ML SnS2/V(110) interface / ML-r2SCAN+rVV10 / unrelaxed work of separation 8.3 J/m²
ML MoSe2/Cr(100) interface / ML-r2SCAN+rVV10 / unrelaxed work of separation 2.1 J/m²
ML PtS2/Au(100) interface / ML-r2SCAN+rVV10 / unrelaxed work of separation 0.9 J/m²
ML SnO/Hf(0001) interface / ML-r2SCAN+rVV10 / unrelaxed work of separation 1.6 J/m²
ML Bi2Te3/Tl(0001) interface / ML-r2SCAN+rVV10 / unrelaxed work of separation 0.5 J/m²
ML BiOBr/ZrTe2 interface / ML-r2SCAN+rVV10 / unrelaxed work of separation 0.2 J/m²
monolayer GeSe on ZrSiSe / ML-r2SCAN+rVV10 / unrelaxed work of separation 0.3 J/m²
monolayer GaSe on VTe2 / ML-r2SCAN+rVV10 / unrelaxed work of separation 0.3 J/m²
ML BiOCl/Nb(110) interface / ML-r2SCAN+rVV10 / unrelaxed work of separation 1.0 J/m²
ML WSSe (S side down)/HfTe2 interface / ML-r2SCAN+rVV10 / unrelaxed work of separation 0.3 J/m²
monolayer WSe2 on Zn(10-10) / ML-r2SCAN+rVV10 / unrelaxed work of separation 0.4 J/m²
ML SnSe/Ni(111) interface / ML-r2SCAN+rVV10 / unrelaxed work of separation 1.7 J/m²
ML h-BN/RhTe2 interface / ML-r2SCAN+rVV10 / unrelaxed work of separation 0.3 J/m²
ML ZrSe2/TaSe2 interface / ML-r2SCAN+rVV10 / unrelaxed work of separation 0.3 J/m²
ML SnSe/Ag(111) interface / ML-r2SCAN+rVV10 / unrelaxed work of separation 0.9 J/m²
monolayer phosphorene on TaS2 / ML-r2SCAN+rVV10 / unrelaxed work of separation 0.3 J/m²
monolayer InSe on Ru(10-11) / ML-r2SCAN+rVV10 / unrelaxed work of separation 3.6 J/m²
ML WS2/Ni(111) interface / ML-r2SCAN+rVV10 / unrelaxed work of separation 1.2 J/m²
ML phosphorene/VS2 interface / ML-r2SCAN+rVV10 / unrelaxed work of separation 0.3 J/m²
monolayer MoS2 on NiSi2(110) / ML-r2SCAN+rVV10 / unrelaxed work of separation 0.4 J/m²
ML Bi2Se3/Au(100) interface / ML-r2SCAN+rVV10 / unrelaxed work of separation 0.8 J/m²
ML h-BN/Ca2N interface / ML-r2SCAN+rVV10 / unrelaxed work of separation 0.4 J/m²
ML Bi2Te3/Cd(0001) interface / ML-r2SCAN+rVV10 / unrelaxed work of separation 0.5 J/m²
monolayer arsenene on Co(10-10) / ML-r2SCAN+rVV10 / unrelaxed work of separation 2.0 J/m²
ML PdSe2/Au(110) interface / ML-r2SCAN+rVV10 / unrelaxed work of separation 1.0 J/m²
ML α-In2Se3 (octahedral In down)/Al(111) interface / ML-r2SCAN+rVV10 / unrelaxed work of separation 0.9 J/m²
ML PdS2/Y(10-10) interface / ML-r2SCAN+rVV10 / unrelaxed work of separation 6.5 J/m²
ML antimonene/CoSi2(110) interface / ML-r2SCAN+rVV10 / unrelaxed work of separation 1.4 J/m²
ML SnS2/RhTe2 interface / ML-r2SCAN+rVV10 / unrelaxed work of separation 0.3 J/m²
ML WSSe (S side down)/Tl(0001) interface / ML-r2SCAN+rVV10 / unrelaxed work of separation 0.5 J/m²
ML HfSe2/Cu(111) interface / ML-r2SCAN+rVV10 / unrelaxed work of separation 0.9 J/m²
ML BiOCl/Sn(100) interface / ML-r2SCAN+rVV10 / unrelaxed work of separation 0.3 J/m²